Estimates, from a fitted model

For each compound: ML-estimated static dielectric constant; ML-estimated Debye temperature θ_D [K]; ML-estimated formation enthalpy [eV/atom]
MnTi2SrO6 is 97 534 -3.1
Ta2Ca4O9 is 15.0 463 -3.4
Nb4Pb5O15 is 77 286 -2.2
Ba2YNbCe0.016S0.04O5.992 is 43.9 453 -3.4
MgNa3F5 is 5.8 483 -3.3
CoGd2SeO6 is 14.1 355 -2.5
Sm3YSr4O10 is 19.9 392 -3.5
Ti4Y4Sb2O19 is 21.3 517 -3.2
KAlS2 is 7.8 262 -1.6
Bi2Nb2ZnO9 is 52 351 -2.2
Sr2TaBO6 is 21.1 403 -3.2
Hg2H4As2O9 is 9.2 232 -1.1
Mn2Co2SrO8 is 11.8 416 -1.9
SrCa2MgSi2S8 is 10.3 334 -1.7
GaAlCaO4 is 9.3 469 -3.0
Li2CaV4O12 is 8.9 422 -2.6
Rb2B7H5S14 is 5.6 219 -0.60
Ta4SrS11 is 29.4 229 -1.2
Sr5Sb2As2O15 is 13.4 421 -2.5
PbTi0.26Hf0.74O3 is 137 310 -2.7
Pmc21 Ta2NdCsO7 is 46.0 349 -3.2
C2/c YKSe2O8 is 9.3 338 -1.8
Na3Ti3Te4BiO17 is 33.0 332 -2.0
K4Ti0.8Ge0.2O4 is 9.0 309 -2.2